Estimated by a model fitted to DFT

| Formula | Theory | Remark | Work of separation [J/m²] |
|---|---|---|---|
| Co(0001) coating on TiAl-ended Ti₃AlN(111) | ML-estimated r2SCAN+rVV10 | this method has passed no lab check, and failed one on pairs that react | 4.76 |
| TaAs₂(201̄)/TaB₂(101̄1) stack | ML-estimated r2SCAN+rVV10 | - | 1.86 |
| TbMg(100)/NiTe₂(0001) stack | ML-estimated r2SCAN+rVV10 | - | 2.71 |
| Sc(0001) coating on BaO-ended BaZrO₃(001) | ML-estimated r2SCAN+rVV10 | this method failed a lab check: a work of adhesion's change between two substrates | 1.37 |